Learned estimates of DFT results for known or invented materials (not simulated directly)

When Er2SiS5 (space group Imm2) is calculated with ML-r2SCAN, the bulk modulus is 63 GPa. When La4VPS2 (space group P2/m) is calculated with ML-r²SCAN+rVV10, the bulk modulus is 68 GPa. When Cr3Ga2Sb3O12 (space group Cc) is calculated with ML-r²SCAN+U, the bulk modulus is 110 GPa. We ran ML-r2SCAN on MnVCo5S10 (space group C2/m) and found that its bulk modulus is 87 GPa. When Sr3In8Sn3 (space group Cm) is calculated with ML-r²SCAN+rVV10, the bulk modulus is 42.1 GPa. When Ir2FeGe (space group Fm-3m) is calculated with ML-r2SCAN, the bulk modulus is 255 GPa. When NaTl2NpCl8 (space group P2/m) is calculated with ML-r²SCAN+rVV10, the bulk modulus is 17.1 GPa. We ran ML-r2SCAN on BaCrCoP2 (space group I-4m2) and found that its bulk modulus is 68 GPa. We ran ML-r2SCAN on Cu5Si3 (space group P2_1/m) and found that its bulk modulus is 140 GPa. When CaIrPdGe2 (space group I-4m2) is calculated with ML-r2SCAN, the bulk modulus is 113 GPa. When Zr2Ti2AlN4O4 (space group R-3m) is calculated with ML-r2SCAN, the bulk modulus is 201 GPa. When CaYSb (space group P4/nmm) is calculated with ML-r²SCAN+rVV10, the bulk modulus is 50.9 GPa. We ran ML-r2SCAN on ScNi4Cd (space group F-43m) and found that its bulk modulus is 160 GPa. We ran ML-r2SCAN on Ba5Rh2Ir2Ge4H5F (space group I-4m2) and found that its bulk modulus is 53 GPa. When Ca2CeHfS4 (space group Immm) is calculated with ML-r2SCAN, the bulk modulus is 81 GPa. We ran ML-r²SCAN+rVV10 on ScAl3SnP2N8 (space group P-1) and found that its bulk modulus is 127 GPa.